Neural-network predictions for known or invented materials:

ML-r2SCAN with HSE06 band edges run on c-BN(001)–MoIr3 interface (remark: this method failed a lab check) finished: barrier height Φ_Bn = 3.56 eV
ML-r2SCAN with HSE06 band edges run on TaNi3 on CdTe(110) (remark: this method failed a lab check) finished: barrier height Φ_Bn = 0.01 eV
ML-r2SCAN with HSE06 band edges run on ZnO(0001)–ZrSi2 interface (remark: this method failed a lab check) finished: barrier height Φ_Bn = -0.80 eV
ML-r2SCAN with HSE06 band edges run on AlN(000-1)–YAg interface (remark: this method failed a lab check) finished: barrier height Φ_Bn = 2.11 eV
ML-r2SCAN with HSE06 band edges run on AlGaN2(000-1)–ZrGe2 interface (remark: this method failed a lab check) finished: barrier height Φ_Bn = 2.15 eV
ML-r2SCAN with HSE06 band edges run on Mo2B on InP(110) (remark: this method failed a lab check) finished: barrier height Φ_Bn = 0.27 eV
ML-r2SCAN with HSE06 band edges run on Si(111)–Pd5In3 interface (remark: this method failed a lab check) finished: barrier height Φ_Bn = 0.65 eV
ML-r2SCAN with HSE06 band edges run on GaN(10-10)–PtIn2 interface (remark: this method failed a lab check) finished: barrier height Φ_Bn = 1.42 eV
ML-r2SCAN with HSE06 band edges run on α-Ga2O3(11-20)–MgY interface (remark: this method failed a lab check) finished: barrier height Φ_Bn = 0.20 eV
ML-r2SCAN with HSE06 band edges run on 3C-SiC(110)–Rh interface (remark: this method failed a lab check) finished: barrier height Φ_Bn = 0.82 eV
ML-r2SCAN with HSE06 band edges run on α-Ga2O3(0001)–Rh3Te2 interface (remark: this method failed a lab check) finished: barrier height Φ_Bn = 2.11 eV
ML-r2SCAN with HSE06 band edges run on ZrCo on AlGaN2(0001) (remark: this method failed a lab check) finished: barrier height Φ_Bn = 1.04 eV
ML-r2SCAN with HSE06 band edges run on Mg2Au on α-Ga2O3(0001) (remark: this method failed a lab check) finished: barrier height Φ_Bn = 0.06 eV
ML-r2SCAN with HSE06 band edges run on AlN(10-10)–V3Ge interface (remark: this method failed a lab check) finished: barrier height Φ_Bn = 2.46 eV
ML-r2SCAN with HSE06 band edges run on ZnO(10-10)–Ca5Au2 interface (remark: this method failed a lab check) finished: barrier height Φ_Bn = -0.19 eV
ML-r2SCAN with HSE06 band edges run on SiGe(110)–YIr interface (remark: this method failed a lab check) finished: barrier height Φ_Bn = 0.58 eV
ML-r2SCAN with HSE06 band edges run on H-terminated diamond(110)–Y2C interface (remark: this method failed a lab check) finished: barrier height Φ_Bn = 3.93 eV
ML-r2SCAN with HSE06 band edges run on AlGaN2(000-1)–Nb2Se3 interface (remark: this method failed a lab check) finished: barrier height Φ_Bn = 2.59 eV
ML-r2SCAN with HSE06 band edges run on Rh3Se8 on Ga2AsP(001) (remark: this method failed a lab check) finished: barrier height Φ_Bn = 1.17 eV
ML-r2SCAN with HSE06 band edges run on AlN(000-1)–GdB6 interface (remark: this method failed a lab check; 4f levels left out) finished: barrier height Φ_Bn = 2.56 eV
ML-r2SCAN with HSE06 band edges run on Si(100)–YB2 interface, with interfacial Sb (remark: this method failed a lab check) finished: barrier height Φ_Bn = 0.34 eV
ML-r2SCAN with HSE06 band edges run on Ge(111)–ScSe interface (remark: this method failed a lab check) finished: barrier height Φ_Bn = 0.57 eV
ML-r2SCAN with HSE06 band edges run on CdZnTe2(110)–TaRh3 interface (remark: this method failed a lab check) finished: barrier height Φ_Bn = 0.57 eV
ML-r2SCAN with HSE06 band edges run on InAlAs2(110)–Nb2Se interface (remark: this method failed a lab check) finished: barrier height Φ_Bn = 0.59 eV
ML-r2SCAN with HSE06 band edges run on N-terminated diamond(100)–ZrNi interface (remark: this method failed a lab check) finished: barrier height Φ_Bn = 3.53 eV
ML-r2SCAN with HSE06 band edges run on Si(111)–LaPb3 interface, with interfacial Pt (remark: this method failed a lab check) finished: barrier height Φ_Bn = 0.43 eV
ML-r2SCAN with HSE06 band edges run on Os on ZnO(10-10) (remark: this method failed a lab check) finished: barrier height Φ_Bn = 0.26 eV
ML-r2SCAN with HSE06 band edges run on Ta2B on Ga2AsP(001) (remark: this method failed a lab check) finished: barrier height Φ_Bn = 0.93 eV
ML-r2SCAN with HSE06 band edges run on Si(100)–V3Pt interface, with interfacial Zr (remark: this method failed a lab check) finished: barrier height Φ_Bn = 0.45 eV
ML-r2SCAN with HSE06 band edges run on CdS(000-1)–LaGe interface (remark: this method failed a lab check) finished: barrier height Φ_Bn = -0.04 eV
ML-r2SCAN with HSE06 band edges run on AlN(000-1)–Pt7Cu interface (remark: this method failed a lab check) finished: barrier height Φ_Bn = 3.42 eV
ML-r2SCAN with HSE06 band edges run on Ni4B3 on Ga2AsP(110) (remark: this method failed a lab check) finished: barrier height Φ_Bn = 0.98 eV